Task: estimate the ML-r²SCAN result for CaAg$_2$Zn$_{10}$ in Fmmm, No. 69.
Answer: interband ε2 (1.5 eV) 24.3

Q: What does ML-r2SCAN+rVV10 give for the BaSO$_4$(001) (baryte type)/Nb(110) interface?
A: The spacing is 2.22 Å.